{"compound": "CsPtCu₅P₂", "space_group": "Cm", "method": "ML-r²SCAN", "remark": "probably metallic, and in good metals electrons carry most of the heat", "minimum phonon thermal conductivity [W/m-K]": 0.539}
{"compound": "Cd₂MnNpO₆", "space_group": "R3̄", "method": "ML-r2SCAN+U", "minimum phonon thermal conductivity [W/m-K]": 1.01}
{"compound": "Ag₂Mn₃Br₈", "space_group": "R3̄m", "method": "ML-r2SCAN+U+rVV10", "minimum phonon thermal conductivity [W/m-K]": 0.347}
{"compound": "PoO₂", "space_group": "C2", "method": "ML-r2SCAN+rVV10", "minimum phonon thermal conductivity [W/m-K]": 0.642}